Rough figures, taken from calculations and perturbed at random.

If you need the association energy for neutral pair from neutral constituents (energy cost of separating the pair) for Ge on Si's site next to N on Si's site in diamond cubic Si (Fd-3m), approximate HSE06 hybrid DFT gives -0.3 eV.
Based on approximate HSE06 hybrid DFT, the association energy for neutral pair from neutral constituents (energy cost of separating the pair) for a defect pair of Zn at the Ga position and an O vacancy in β-Ga2O3 (C2/m, No. 12) is estimated at 1.9 eV.
The approximate HSE06 hybrid DFT value of the association energy for neutral pair from neutral constituents (energy cost of separating the pair) for a defect pair of an O vacancy and interstitial H in monoclinic Ga2O3 (remark: the atom fills the vacancy) is -0.07 eV.
Question: For a defect pair of Zr at the In position and interstitial H in bixbyite In2O3, what is the association energy for neutral pair from neutral constituents (energy cost of separating the pair) in approximate HSE06 hybrid DFT? Answer: -0.54 eV.
Approximate HSE06 hybrid DFT predicts the association energy for neutral pair from neutral constituents (energy cost of separating the pair) for a defect pair of Be at the B position and a N vacancy in cubic BN (remark: v_N can rearrange into a lower defect) to be 5.68 eV.
In approximate HSE06 hybrid DFT, the association energy for neutral pair from neutral constituents (energy cost of separating the pair) associated with a defect pair of C at the P position and interstitial H in zincblende InP (F-43m, No. 216) is 2.84 eV.
For a defect pair of Na at the Cd position and interstitial H in cubic CdTe, the approximate HSE06 hybrid DFT association energy for neutral pair from neutral constituents (energy cost of separating the pair) is 2.16 eV.
Approximate HSE06 hybrid DFT | a defect pair of Mg at the B position and a B vacancy in hexagonal BN (remark: Mg_B–v_B(0) can rearrange into a lower defect; Mg_B–v_B(0) has rearranged away from the named sites; Mg_B–v_B can rearrange into a lower defect; v_B can rearrange into a lower defect) | association energy for neutral pair from neutral constituents (energy cost of separating the pair) | about 3.11 eV
Q: What is the approximate HSE06 hybrid DFT association energy for neutral pair from neutral constituents (energy cost of separating the pair) for a defect pair of Al at the Si position and Be at the Si position in 4H-SiC? A: about -0.2 eV.
According to approximate HSE06 hybrid DFT, the association energy for neutral pair from neutral constituents (energy cost of separating the pair) for a defect pair of Al at the Hf position and Zr at the Hf position in o-HfO2 (Pca2_1, No. 29) equals -0.66 eV.
Note on B on Si's site next to Sc on Si's site in 4H-SiC (P63mc): association energy for neutral pair from neutral constituents (energy cost of separating the pair) with approximate HSE06 hybrid DFT is about 1.85 eV.
With the approximate HSE06 hybrid DFT functional, the association energy for neutral pair from neutral constituents (energy cost of separating the pair) for F on O's site next to N on O's site in HfZrO4 (Pc, an ordered alloy) works out to 3.85 eV.
For a defect pair of O at the C position and S at the C position in 4H-SiC, the association energy for neutral pair from neutral constituents (energy cost of separating the pair) expected from approximate HSE06 hybrid DFT is about 0.88 eV.
Turning to a defect pair of Si at the Zr position and interstitial O in monoclinic ZrO2 (P2_1/c, No. 14), the approximate HSE06 hybrid DFT association energy for neutral pair from neutral constituents (energy cost of separating the pair) amounts to 0.81 eV.
Result for Be on In's site next to Mg on In's site in zinc-blende InP (F-43m), approximate HSE06 hybrid DFT level, association energy for neutral pair from neutral constituents (energy cost of separating the pair): 0.7 eV.
With approximate HSE06 hybrid DFT, the association energy for neutral pair from neutral constituents (energy cost of separating the pair) for a defect pair of Be at the Al position and S at the N position in wurtzite AlN (P6_3mc, No. 186) is about 5.5 eV.
